La<sub>3</sub>AgSiS<sub>7</sub> (P6<sub>3</sub>), Si on the S site (SiS), in the growth regime where the defect forms most readily; ML-r²SCAN with HSE06 band edges (remark: further charges may be stable); formation energy with the Fermi level at midgap 2.92 eV
La<sub>2</sub>Zr<sub>4</sub>S<sub>11</sub> (C2/c), at a temperature of 300 K; ML-r2SCAN; lattice thermal conductivity κ<sub>pure</sub> of isotopically pure material 1.90 W/mK
YRuRh<sub>2</sub>Ga<sub>4</sub> (R-3m); ML-r2SCAN; predicted electronic band gap 0.00 eV
MgVSi (Fm-3m); ML-r2SCAN; orientation-averaged linear expansion coefficient α(300 K) 10.8 ppm/°C
melt-quenched amorphous GeSbS (atomic ratio Ge:Sb:S = 60:6:34); ML-r²SCAN with HSE06's shift (remark: a learned potential made the glass; this method failed a lab check); predicted Tauc gap 0.52 eV
K4CeBi3S8 (R-3m); ML-r²SCAN and r²SCAN+rVV10; optical dielectric constant 5.80
ZrCr<sub>2</sub> in contact with In<sub>2</sub>AsP (001); ML-r²SCAN with HSE06 band edges (remark: this method failed a lab check); electron injection barrier -0.05 eV
InAl<sub>4</sub>Sb<sub>5</sub> (I-4), Sb on the In site (SbIn); ML-HSE06 (remark: further charges may be stable); (+1/0) thermodynamic transition level above the valence band edge 0.84 eV